At the ML-DFT (r2SCAN) level, HfIrB2 (space group Amm2) shows a states at Fermi level with spin-orbit coupling of 0.342 per eV per atom. According to ML-DFT (r2SCAN), Sb6Ge3S14 (space group P3, trigonal) has an elastic constant (C13) of 11 GPa. According to ML-r²SCAN+rVV10, the cesium thulium mercury telluride CsTmHgTe3 (space group Cmcm, orthorhombic) (300 K) has a frequency below which heat is carried (50%) of 25.1 cm-1. According to ML-DFT (r2SCAN), Ge4N3 (space group C2/m, monoclinic) has a Debye temperature of 444 K. According to ML-DFT (r2SCAN), the Ca-Ir-Ga compound Ca2IrGa12 (space group P4/mmm, tetragonal) has a states at the Fermi level of 0.286 per eV per atom. At the ML-r²SCAN+rVV10 level, Sr2PtSbC (space group P4/mmm, tetragonal) shows a permittivity at 633 nm (ε2) of 6.0. At the ML-r²SCAN+rVV10 level, amorphous scandium magnesium oxynitride (Sc0.55Mg0.45O0.598N0.451) (remark: a learned potential made the glass) shows a mean coordination of the cations of 4.90. According to ML-r²SCAN+U, the nickel scandium tin oxide NiSc2SnO6 (space group P1, triclinic) (300 K) has a lattice thermal conductivity in 100 nm grains of 5.9 W/(m K).